| formula | symmetry | case | theory | remark | (0/+) thermodynamic transition level above the valence band edge [eV] |
|---|---|---|---|---|---|
| Nd3MnAlS7 | P63 | S_{Nd} | ML-DD-RSH-CAM | further charges may be stable; 4f levels left out | 0.8 |
| TbTaO4 | C2/c | Ti on Ta's site | ML-r²SCAN with HSE06 band edges | further charges may be stable; 4f levels left out | 0.8 |
| AgAlS2 | I-42d | interstitial Al | ML-r²SCAN with HSE06 band edges | further charges may be stable | 2.7 |
| CaGeO3 | Pnma | Sr on O's site | ML-HSE06 hybrid DFT | further charges may be stable | 3.5 |
| Sm3ErSi2C5N12 | P-421m | S_{N} | ML-r²SCAN+rVV10 with HSE06 band edges | further charges may be stable; 4f levels left out | 2.5 |
| Ce2N2S | P-3m1 | N vacancy | ML-DD-RSH-CAM | further charges may be stable | 1.6 |
| cesium acetylide (Cs2C2) | P-62m | Sn_{C} | ML-r²SCAN with HSE06 band edges | further charges may be stable | 1.1 |
| zinc silicate (Zn2SiO4) | Pnma | N_{O} | ML-HSE06 hybrid DFT | further charges may be stable | 0.4 |
| ErAuSe2 | Pnma | La on Au's site | ML-HSE06 hybrid DFT | further charges may be stable; 4f levels left out | 1.8 |
| Rh2O3 | Fdd2 | interstitial O | ML-HSE06 hybrid DFT | further charges may be stable | 0.3 |
| Lu4TaInO10 | C2/c | Ta_{i} | ML-r²SCAN with HSE06 band edges | further charges may be stable | 4.1 |
| NASICON-type RbSn2(PO4)3 | - | F_{O} | ML-r²SCAN with HSE06 band edges | further charges may be stable | 4.5 |
| Ba2GaNbO6 | Fm-3m | La_{Ba} | ML-HSE06 hybrid DFT | further charges may be stable | 4.2 |
| TmCuB5O10 | Ibam | F_{O} | ML-r²SCAN with HSE06 band edges | further charges may be stable; 4f levels left out | 3.1 |
| SrTaF7 | P21/m | F_{i} | ML-HSE06 hybrid DFT | further charges may be stable | 1.1 |
| Sn7SiO16 | Immm | As_{Si} | ML-DD-RSH-CAM | further charges may be stable | 4.1 |
| Cu2CdSnSe3S | Cm | P_{S} | ML-HSE06 hybrid DFT | further charges may be stable | 0.1 |
| Cd3Se2S | Cc | F_{S} | ML-HSE06 hybrid DFT | further charges may be stable | 1.7 |
| ZIS (ZnIn2S4) | Fddd | In_{Zn} | ML-DD-RSH-CAM | further charges may be stable | 3.1 |
| Al2SiO5 | P-1 | Cr_{Al} | ML-DD-RSH-CAM | further charges may be stable | 2.1 |
| hafnium disulphide (HfS2) | P-3m1 | F_{S} | ML-r²SCAN+rVV10 with HSE06 band edges | further charges may be stable | 1.8 |
| Na3ThF7 | Cm | F vacancy | ML-DD-RSH-CAM | further charges may be stable | 8.9 |
| CsSmCdSe3 | Cmcm | Al-for-Sm substitution | ML-r²SCAN+rVV10 with HSE06 band edges | further charges may be stable; 4f levels left out | 0.3 |
| K4LiMgTaNiAs4 | I222 | V_{Ta} | ML-HSE06 hybrid DFT | further charges may be stable | 0.5 |
| CsYS2 | R-3m | V_{S} | ML-r²SCAN+rVV10 with HSE06 band edges | further charges may be stable | 2.9 |
| CaSi7N10 | Pc | V_{N} | ML-r²SCAN with HSE06 band edges | further charges may be stable | 3.0 |
| Mg2ZnO3 | P-3m1 | Sn_{Zn} | ML-r²SCAN with HSE06 band edges | further charges may be stable | 3.9 |
| Ga3AlP4 | P-43m | P_{Al} | ML-HSE06 hybrid DFT | further charges may be stable | 1.5 |
| Sr2TiSnSi2O10 | P-1 | Dy_{Sr} | ML-r²SCAN with HSE06 band edges | further charges may be stable; 4f levels left out | 3.8 |
| TmMoO4F | C2/m | N_{O} | ML-HSE06 hybrid DFT | further charges may be stable; 4f levels left out | 1.8 |
| SrSnTeO6 | P312 | N_{O} | ML-HSE06 hybrid DFT | further charges may be stable | 1.2 |
| KUS3 | Cmcm | La on K's site | ML-HSE06 hybrid DFT | further charges may be stable | 1.7 |